Output of a DFT surrogate for real and hypothetical materials

Si0.79B0.21O1.474N0.281 glass
functional: ML-r2SCAN with HSE06's shift
remark: a learned potential made the glass; this method failed a lab check
estimated Tauc gap: 6.00 eV

AgInTeS [Cc]
functional: ML-r2SCAN+rVV10
remark: without LO-TO splitting
ω_max(Γ): 306 cm-1

amorphous Ga83Li17 oxynitride with 62% N
functional: ML-r2SCAN+rVV10
remark: a learned potential made the glass
ΔEf: -1.15 eV per atom

CuZn(110) coating on Sr-ended orthorhombic perovskite-type SrHfO3(010)
functional: ML-r2SCAN+rVV10 with HSE06 band edges
n-SBH: 2.71 eV

65Al2O3·21P2O5·14La2O3 glass
functional: ML-r2SCAN with HSE06's shift
remark: a learned potential made the glass; this method failed a lab check
estimated Tauc gap: 6.64 eV

Ti4GaFe3 [Pmmm]
functional: ML-r2SCAN meta-GGA
bulk modulus B0: 128 GPa

GaTi6VO16 [Pm], (011) surface, from the bulk band edges
functional: ML-HSE06 hybrid DFT
ionization potential (IP): 8.68 eV

Y2HfN3 [Cmmm]
functional: ML-r2SCAN meta-GGA
room-temperature resistivity: 14.9 μΩ-cm

BiScO3/KNbO3 on Ba0.5Pb0.5Zr0.5Ge0.5O3(001)
functional: an ML model of a dielectric-dependent hybrid + spin-orbit coupling
remark: this method failed a lab check
valence band step from KNbO3 to BiScO3: 0.46 eV

Sr3Sn3P2Ir3F27 [C2/m]
functional: ML-r2SCAN+rVV10
estimated VBM–CBM gap: 1.86 eV

LiNpS3 [Pnma]
functional: ML-r2SCAN+U and HSE06
static k value: 21.6

film of Ca2SnO4(101) on InP(100)
functional: ML-r2SCAN+rVV10 with HSE06 band edges
valence band step from InP to Ca2SnO4: -2.36 eV

Si0.55Al0.45O0.906N0.579 glass
functional: ML-r2SCAN+rVV10
remark: a learned potential made the glass
density ρ: 2.90 g/cm³

Ca0.5Pb0.5SnO3/KTaO3 heterojunction grown on YLuO3(001)
functional: an ML model of a dielectric-dependent hybrid + spin-orbit coupling
remark: this method failed a lab check
conduction band step from Ca0.5Pb0.5SnO3 to KTaO3: -0.23 eV

Al(111)/NbRuSb(110)
functional: ML-r2SCAN+rVV10
remark: this method failed a lab check
W_sep: 2.59 J m⁻²

ML TiS3 supported on PdTe2
functional: ML-r2SCAN+rVV10
work of separation without relaxation: 0.32 J m⁻²

β-Al0.5In0.25Ga1.25O3/β-Al1.5In0.5O3 heterojunction grown on β-In0.25Ga1.75O3(010)
functional: an ML model of a dielectric-dependent hybrid + spin-orbit coupling
remark: this method failed a lab check
conduction band step from β-Al0.5In0.25Ga1.25O3 to β-Al1.5In0.5O3: 0.60 eV

Cu2WS4 bilayer
functional: ML-r2SCAN+rVV10
remark: this method failed a lab check
work of separation W_sep: 0.274 J m⁻²

ZrZnGe2Ru2 [I4]
functional: ML-r2SCAN meta-GGA
ħω_p: 2.65 eV

Co3(AlO3)2(011) slab [Pnnm], from the bulk band edges
functional: ML-r2SCAN+U
ionization potential (IP): 5.73 eV

SrSnO3/PbHf0.75Ti0.25O3 heterojunction grown on AgTaO3(001)
functional: an ML model of a dielectric-dependent hybrid + spin-orbit coupling
remark: this method failed a lab check
conduction band step from SrSnO3 to PbHf0.75Ti0.25O3: 0.17 eV

Y3P [Pnma]
functional: ML-GGA-PBEsol
rigidity modulus: 35.2 GPa

Sn(110)/PdS2(001)
functional: ML-r2SCAN+rVV10
remark: this method failed a lab check
W_sep: 0.51 J m⁻²

Hg3BeTe4 [I-42m]
functional: ML-HSE06 hybrid DFT
estimated VBM–CBM gap: 0.85 eV

Yb2Ti3FeS5 [P63/mmc]
functional: ML-r2SCAN meta-GGA
ħω_p: 1.49 eV

glassy Fe46Co30Ta6B18
functional: ML-r2SCAN meta-GGA
remark: a learned potential made the glass
ΔEf: 0.02 eV per atom

Mg2(SO4)S [P-1]
functional: ML-r2SCAN+rVV10
effective mass of holes: 2.22 m_0

Al0.3125Ga0.6875Sb/In0.625Al0.25Ga0.125As0.6875Sb0.3125 heterojunction grown on GaAs(001)
functional: ML-HSE06 + spin-orbit coupling
remark: this method failed a lab check
conduction band step from Al0.3125Ga0.6875Sb to In0.625Al0.25Ga0.125As0.6875Sb0.3125: -0.26 eV

a-SiO2/(Ga,Sc)Ox/a-HfO2 (Ga:Sc = 75:25 in the interlayer)
functional: ML-r2SCAN meta-GGA
remark: a learned potential made the glass; this method failed a lab check; the HfO2 is largely crystalline
threshold voltage shift: 0.048 V

NbGa3O8(110) slab [Cm]
functional: an ML model of the study of adsorption in HSE06 (starting from r2SCAN's structures)
adsorption energy E_ads of OH calculated with the HSE06 hybrid functional: 1.45 eV

Sr3CaLu8B8O27 [I-42m]
functional: ML-r2SCAN meta-GGA
effective mass of holes: 6.0 m_0

30.7Al2O3·34HfO2·35.3GeO2 glass
functional: ML-r2SCAN meta-GGA
remark: a learned potential made the glass
static relative permittivity εr: 11.0